Estimated by a model fitted to DFT

{"compound": "P6/mmm NbAu2(10-10) on Fm-3m Li3Sb(111)", "method": "ML-r2SCAN+rVV10", "remark": "this method failed a lab check: work of separation", "work of separation [J m-2]": 1.87}
{"compound": "WSi2(001) (I4/mmm) grown on ScNi2(100) (Fd-3m)", "method": "ML-r2SCAN+rVV10", "work of separation [J m-2]": 4.05}
{"compound": "YH2(111) (Fm-3m) grown on SrMg2Sb2(0001) (P-3m1)", "method": "ML-r2SCAN+rVV10", "remark": "this method failed a lab check: work of separation", "work of separation [J m-2]": 0.85}
{"compound": "TaSi2(10-10) (P6_422) grown on Zr2Ni(211) (I4/mcm)", "method": "ML-r2SCAN+rVV10", "work of separation [J m-2]": 4.27}
{"compound": "PtSn(10-10) (P6_3/mmc) grown on BeF2(01-11) (P3_121)", "method": "ML-r2SCAN+rVV10", "remark": "this method failed a lab check: work of separation", "work of separation [J m-2]": 0.46}
{"compound": "Nb2O5(111) (C2/c) grown on SrCaSn(100) (Pnma)", "method": "ML-r2SCAN+rVV10", "work of separation [J m-2]": 1.41}
{"compound": "Ru(0001) deposited on CoSi(110)", "method": "ML-r2SCAN+rVV10", "remark": "this method has passed no lab check, and failed one on pairs that react", "work of separation [J m-2]": 4.09}
{"compound": "P21/c MoO2(10-1) on P-6m2 WC(11-20)", "method": "ML-r2SCAN+rVV10", "work of separation [J m-2]": 3.62}
{"compound": "Pnma IrGe(101) on P63/mmc Nb4AlC3(0001)", "method": "ML-r2SCAN+rVV10", "work of separation [J m-2]": 4.48}
{"compound": "Cmcm ZrSi(001) on P63/mmc Ti(0001)", "method": "ML-r2SCAN+rVV10", "work of separation [J m-2]": 3.82}
{"compound": "Si(111) (Fd-3m) grown on CdSiAs2(110) (I-42d)", "method": "ML-r2SCAN+rVV10", "work of separation [J m-2]": 1.69}
{"compound": "Ir(001) deposited on MgB2(10−11)", "method": "ML-r2SCAN+rVV10", "remark": "this method has passed no lab check, and failed one on pairs that react", "work of separation [J m-2]": 4.56}